Within ML-r2SCAN meta-GGA, bismuth fluoride (R-3c, rhombohedral) is found to have a mean phonon frequency of 184 cm^-1.
Within ML-r2SCAN meta-GGA, CuCdIn4S8 (Fm-3m) is found to have a mean phonon frequency of 183 cm^-1.
Within ML-r2SCAN+rVV10, Si2SbTe3 (C2/m, monoclinic) is found to have a mean phonon frequency of 160 cm^-1.
Ca2Mg2P3 (C2/m, monoclinic) was studied in ML-r2SCAN+rVV10, where its mean phonon frequency equals 225 cm^-1.